Output of a DFT surrogate for real and hypothetical materials

With ML-r2SCAN, we obtain for crystalline WAlC2 on amorphous ZrO2 (remark: a learned potential made the glass; this method failed a lab check) an effective work function of 4.28 eV.